Output of a DFT surrogate

Ga$_{3}$ReY$_{2}$ [R-3m, #166]
functional: ML-r²SCAN
shear modulus: 66 GPa

C$_{5}$H$_{4}$O$_{3}$N$_{2}$Te$_{2}$ [P-1, #2]
functional: ML-r²SCAN+rVV10
shear modulus: 8.7 GPa